A fitted model's guesses:

At the ML-r²SCAN+U level, GaV2O6 [Cm] shows a MFA critical temperature Tc of 25.8 K. According to ML-r²SCAN shifted to the HSE06 gap, Na2Cr4O13 [C2/m] has a limiting efficiency of a 0.5-micrometre-thick solar cell based on the direct absorption spectrum of 1.8 %. According to ML-r²SCAN+U, Y3AgO6 [Cmc2_1] (calculated at 300 K) has a median mean free path (MFP) of heat-conducting phonons of 33.3 nm. According to ML-DFT-HSE06, Mg3Si2P2O12 [Amm2] has an αel of 16.8 Å³ per formula unit.